Predictions of a model fitted to DFT

Within ML-hybrid DFT (HSE06), ZnPH17C18N4O11 (P-1) is found to have an optical dielectric constant of 2.85.
Within ML-DFT (r2SCAN), the ZrO2/Ta3V interface (remark: a learned potential made the glass; this method failed a lab check) is found to have an effective work function of 3.92 eV.
Within ML-r²SCAN+rVV10, a-B45C18N33H4 (at.%, density 2.965 g/cm³) (remark: a learned potential made the glass) is found to have an E_form of -0.41 eV/atom.
LuGa3CuO7 (R3, #146) was studied in ML-PBE0 (remark: without LO-TO splitting), where its ω_max(Γ) equals 725 cm⁻¹.
Within ML-r²SCAN+rVV10 with HSE06 band edges, the Os(0001)/monolayer SnSe2 junction (remark: this method failed a lab check) is found to have an n-type Schottky barrier of 0.32 eV.
Within ML-r²SCAN and HSE06, Ba2Ru3O8 (C2/m, #12) is found to have a static relative permittivity of 13.6.
Within ML-DFT (r2SCAN), Rh2Pd2Pt3 (C2/m, #12) is found to have a Drude plasma energy ħΩ_p of 5.40 eV.
Li3AlFeAg2Pd6 (C2/m, #12) was studied in ML-r²SCAN+rVV10, where its E_form equals -0.38 eV/atom.
Within ML-hybrid DFT (HSE06), the HgSbS2 (102) surface (C2/c, #15) (from the bulk band edges) is found to have an ionization potential of 5.59 eV.
A neutral platinum vacancy (V_{Pt}) in NbPt3 (Pm-3m, #221) (in the platinum-rich limit) was studied in ML-DFT (r2SCAN), where its defect formation energy equals 0.81 eV.
the Ag2HgSiS4 (100) surface (Pna2_1, #33) was studied in ML-DFT (r2SCAN), where its ionization potential equals 5.88 eV.
Within ML-DFT (r2SCAN), Cs2K2RbAtO6 (Cmm2) is found to have a bulk modulus B0 of 35.1 GPa.
Within ML-DFT (r2SCAN), a (110) slab of Mo3Si (trimolybdenum silicide) (Pnma, #62) is found to have a WF of 4.53 eV.
the HfTi2Sb5 (001) surface (I4/mmm, #139) was studied in ML-DFT (r2SCAN), where its E_surf equals 0.59 J/m^2.
Within ML-DFT (r2SCAN), MnPd2As (Fm-3m, #225) is found to have a Drude plasma energy ħΩ_p of 5.00 eV.
The (001) surface of Y8PdTa6MoO32 (P1) was studied in ML-DFT (r2SCAN), where its E_surf equals 1.25 J/m^2.
Within ML-r²SCAN+rVV10, C12H20N2O5 (P-1, #2) is found to have an E_form of -0.38 eV/atom.
Within ML-DFT (r2SCAN), the TaMo (100) surface (P2_1/m, #11) is found to have a WF of 3.83 eV.
Within ML-r²SCAN+rVV10, the TaCoS4 bilayer (remark: this method failed a lab check) is found to have a separation energy per unit area of 0.335 J/m^2.
Within ML-r²SCAN with hybrid band edges, the GaYO3/GaN interface (remark: a learned potential made the glass; this method failed a lab check) is found to have a ΔEc (barrier for electrons) of 0.98 eV.
Within ML-DFT (r2SCAN), Cs4Fe3AuAl3H18 (P-1, #2) is found to have a shear modulus μ of 7.9 GPa.
V9Hg2B16 (P-3m1, #164) was studied in ML-DFT (r2SCAN), where its bulk modulus B0 equals 200 GPa.
Ru in the Ni matrix (T = 550 K) was studied in ML-DFT (r2SCAN), where its grain-boundary segregation free energy ΔG_seg equals -0.23 eV.
Within ML-r²SCAN with HSE06 band edges, C on O's site in Ge(SeO3)2 (Pa-3) (in the growth that favours it most) (remark: further charges may be stable) is found to have a formation energy with the Fermi level at midgap of 5.95 eV.